Estimates only: a machine-learned model predicted what each named method would give, and no value below is a calculation or measurement. Some random noise has been added.

If ML-estimated HSE06 is used for the Nb_i defect adjacent to a single B interstitial in wurtzite ZnO, the resulting neutral binding energy (referenced to the two isolated neutral defects, positive if pairing is favoured) is 1.50 eV.
The ML-estimated HSE06 functional places the pairwise binding energy for the nearest-neighbour pair of the C-on-W substitution and S at a site normally held by Se in monolayer WSe2 (remark: all defects neutral) at 0.0 eV.
For Sb on the O sublattice and the Au_Zr substitutional defect side by side in zircon, ZrSiO4, we find the ML-estimated HSE06 neutral-pair binding energy to be 6.1 eV.
The ML-estimated HSE06 number for the defect binding energy (pair and separate parts all uncharged, positive means bound) of an extra Ti atom between lattice sites and Mo on the Ga sublattice side by side in β-Ga2O3 is about 0.04 eV.
Within the ML-estimated HSE06 approximation, the binding energy (separated minus paired, all defects neutral) for Co on the Zn sublattice next to the Cu interstitial in zinc-blende ZnSe takes the value 1.07 eV.
The value we adopt for the ML-estimated HSE06 binding energy of the first-neighbour pair formed by Cl substituting for O and the O interstitial in MgO (remark: all defects neutral) is about 2.9 eV.
If you need the association energy (energy released on pairing, with all species neutral) for a defect pair in β-Ga2O3 with the Cl_O substitutional defect next to an extra vanadium atom between lattice sites, ML-estimated HSE06 gives -1.5 eV.
As for the Zn vacancy with one Ca atom in place of a host Zn atom as its nearest neighbour in crystalline InGaZnO4, with Ga and Zn ordered in rows (remark: all defects neutral), the defect-pair binding energy with ML-estimated HSE06 comes out at about 0.12 eV.
